Approximate values from a learned model for real and hypothetical materials:

With ML-r²SCAN with HSE06 band edges, we obtain for YGe on AlSb(001) (remark: this method failed a lab check) an electron barrier of 0.70 eV.

Calculations on a PdSn contact on 4H-SiC(0001̄) with ML-r²SCAN with HSE06 band edges (remark: this method failed a lab check) yield an electron barrier of 1.40 eV.

With ML-r²SCAN with HSE06 band edges, we obtain for a Pt₂Sn₃ contact on Ga₂AsSb(110) (remark: this method failed a lab check) an electron barrier of 0.24 eV.

With ML-r²SCAN with HSE06 band edges, we obtain for a CoZn₁₃ contact on AlP(110) (remark: this method failed a lab check) an electron barrier of 0.82 eV.

With ML-r²SCAN with HSE06 band edges, we obtain for PdGa on 4H-SiC(0001) (remark: this method failed a lab check) an electron barrier of 1.60 eV.

Calculations on a Ti₂Ga contact on N-terminated diamond(110) with ML-r²SCAN with HSE06 band edges (remark: this method failed a lab check) yield an electron barrier of 2.70 eV.

Calculations on a V₃B₂ contact on α-Ga₂O₃(112̄0) with ML-r²SCAN with HSE06 band edges (remark: this method failed a lab check) yield an electron barrier of 0.27 eV.

Calculations on Mo5Si3 on SiGe(001) with ML-r²SCAN with HSE06 band edges (remark: this method failed a lab check) yield an electron barrier of 0.72 eV.

With ML-r²SCAN with HSE06 band edges, we obtain for a TiS contact on O-terminated diamond(111) (remark: this method failed a lab check) an electron barrier of 3.06 eV.

Calculations on a TaS₂ contact on N-terminated diamond(001) with ML-r²SCAN with HSE06 band edges (remark: this method failed a lab check) yield an electron barrier of 3.23 eV.

With ML-r²SCAN with HSE06 band edges, we obtain for a ScIn₃ contact on F-terminated diamond(110) (remark: this method failed a lab check) an electron barrier of 0.63 eV.

Calculations on a Ti₃Pd₅ contact on In₂AsP(110) with ML-r²SCAN with HSE06 band edges (remark: this method failed a lab check) yield an electron barrier of -0.09 eV.

With ML-r²SCAN with HSE06 band edges, we obtain for Ni3B on 6H-SiC(000-1) (remark: this method failed a lab check) an electron barrier of 1.07 eV.

With ML-r²SCAN with HSE06 band edges, we obtain for a Li contact on AlN(0001) (remark: this method failed a lab check) an electron barrier of 1.92 eV.

Calculations on a ZrNi₃ contact on InAlP₂(001) with ML-r²SCAN with HSE06 band edges (remark: this method failed a lab check) yield an electron barrier of 0.98 eV.

Calculations on TaNi3 on GaSb(001) with ML-r²SCAN with HSE06 band edges (remark: this method failed a lab check) yield an electron barrier of 0.42 eV.

With ML-r²SCAN with HSE06 band edges, we obtain for a Hf₂Cu contact on Ge(001) (remark: this method failed a lab check) an electron barrier of 0.42 eV.

With ML-r²SCAN with HSE06 band edges, we obtain for Ni3B on AlN(10-10) (remark: this method failed a lab check) an electron barrier of 2.80 eV.

With ML-r²SCAN with HSE06 band edges, we obtain for a ZrCr₂ contact on CdTe(001) (remark: this method failed a lab check) an electron barrier of 0.39 eV.

Calculations on a ScB₁₂ contact on β-Ga₂O₃(100) with ML-r²SCAN with HSE06 band edges (remark: this method failed a lab check) yield an electron barrier of 0.11 eV.

Calculations on a Zr₂Si contact on AlN(0001̄) with ML-r²SCAN with HSE06 band edges (remark: this method failed a lab check) yield an electron barrier of 1.96 eV.

With ML-r²SCAN with HSE06 band edges, we obtain for a LaS contact on O-terminated diamond(111) (remark: this method failed a lab check) an electron barrier of 3.97 eV.

With ML-r²SCAN with HSE06 band edges, we obtain for a Ta₅Si₃ contact on β-Ga₂O₃(100) (remark: this method failed a lab check) an electron barrier of 0.40 eV.

Calculations on a HfPd₃ contact on AlSb(001) with ML-r²SCAN with HSE06 band edges (remark: this method failed a lab check) yield an electron barrier of 1.02 eV.

Calculations on a Ti₂Cu₃ contact on InP(001) with ML-r²SCAN with HSE06 band edges (remark: this method failed a lab check) yield an electron barrier of 0.27 eV.

Calculations on a HfAl₃ contact on diamond(001) with ML-r²SCAN with HSE06 band edges (remark: this method failed a lab check) yield an electron barrier of 4.14 eV.

With ML-r²SCAN with HSE06 band edges, we obtain for VB on β-Ga2O3(100) (remark: this method failed a lab check) an electron barrier of 0.10 eV.

With ML-r²SCAN with HSE06 band edges, we obtain for a ScPd₂Ga contact on InAlP₂(110) (remark: this method failed a lab check) an electron barrier of 0.96 eV.

With ML-r²SCAN with HSE06 band edges, we obtain for TaMoN on 4H-SiC(000-1) (remark: this method failed a lab check) an electron barrier of 1.27 eV.

With ML-r²SCAN with HSE06 band edges, we obtain for a Ta₂C contact on GaAs(110) (remark: this method failed a lab check) an electron barrier of 0.33 eV.

Calculations on a Nb₆C₅ contact on AlGaSb₂(110) with ML-r²SCAN with HSE06 band edges (remark: this method failed a lab check) yield an electron barrier of 0.35 eV.

Calculations on Mo3Si on H-terminated diamond(110) with ML-r²SCAN with HSE06 band edges (remark: this method failed a lab check) yield an electron barrier of 4.91 eV.